# Estimates from a network trained on simulations for possibly hypothetical materials

[ML-r²SCAN] BiGeLa4Pb2Sr(131) slab [C2/m]: vacuum work function = 3.33 eV
[ML-r²SCAN, quasi-harmonic to first order] Cr4Cu5 [I4/m]: r²SCAN orientation-averaged coefficient of linear thermal expansion at room temperature = 14.0 ppm/K
[ML-HSE06] OSe3Zr2 [P212121]: estimated electronic band gap = 1.79 eV
[ML-r²SCAN+rVV10 with HSE06 band edges] Sn(100) on MgWO4(010) (wolframite structure): φ_Bn = 0.90 eV